# Approximate values from a learned model for possibly hypothetical materials

Crystal  Method  Remark  Young modulus [GPa]
Se-Sb-Ge-Te glass (33 at.% Sb, 16 at.% Ge and 11 at.% Te, balance Se)  ML-r2SCAN+rVV10  a learned potential made the glass  22
SiB0.953C0.372 glass (2.067 g/cc)  ML-r2SCAN+rVV10  a learned potential made the glass  130
amorphous Si35B36N29 at 2.064 g/cm³  ML-r2SCAN+rVV10  a learned potential made the glass  122
aluminum phosphorus zirconium oxide glass (P/(Al+P+Zr) = 0.28, Zr/(Al+P+Zr) = 0.15)  ML-r2SCAN+rVV10  a learned potential made the glass  104
amorphous Ta81Ti9B10  ML-r2SCAN  a learned potential made the glass; the modulus is about 15% above a fully relaxed glass's  149
amorphous Si47Sc24Nb24P5 oxide  ML-r2SCAN+rVV10  a learned potential made the glass  71
Zr-P-Fe glass (12 at.% P and 7 at.% Fe, balance Zr)  ML-r2SCAN  a learned potential made the glass; the modulus is about 15% above a fully relaxed glass's  85
amorphous W62B38 oxide  ML-r2SCAN+rVV10  a learned potential made the glass  36
As-Te-Ge glass (30 at.% Te and 7 at.% Ge, balance As)  ML-r2SCAN+rVV10  a learned potential made the glass  24
Co-B-Si glass (27 at.% B and 2 at.% Si, balance Co)  ML-r2SCAN  a learned potential made the glass; the modulus is about 15% above a fully relaxed glass's  197
Se-Sb-Cu glass (33 at.% Sb and 6 at.% Cu, balance Se)  ML-r2SCAN+rVV10  a learned potential made the glass  21
amorphous Si77Sc23 oxynitride with 50% N  ML-r2SCAN+rVV10  a learned potential made the glass  149